Estimated by a model fitted to DFT

Crystal, Symmetry, System, Functional, Result
monoclinic HfO₂, -, Ag-F pair (Ag(Hf)–Fᵢ), estimated DFT-HSE06, binding energy (positive if they attract) (Fermi level at the conduction band's bottom) -0.09 eV
rutile GeO₂, P4₂/mnm, Mo-Si pair (Mo(Ge)–Si(Ge)), ML-predicted DFT-HSE06, binding energy (positive if they attract) (Mo_Ge(0) + Si_Ge(0) → Mo_Ge–Si_Ge(0)) 0.1 eV
monoclinic ZrO₂, P2₁/c, In-K pair (In(Zr)–K(Zr)), ML-DFT-HSE06, binding energy (positive if they attract) (Fermi level at the conduction band's bottom) -0.31 eV
Si, -, Mg-Co pair (Mg(Si)–Coᵢ), ML-estimated DFT-HSE06, binding energy (positive if they attract) (between neutral defects) 1.85 eV
4H-SiC, P63mc, interstitial C next to interstitial Mn, ML-DFT-HSE06, binding energy (positive if they attract) (Fermi level at mid-gap) 2.79 eV
α-quartz SiO₂, P3₂21, F-Cu pair (F(O)–Cuᵢ), ML-DFT-HSE06, binding energy (positive if they attract) (F_O(+1) + Cu_i(+2) → F_O–Cu_i(+3)) -1.83 eV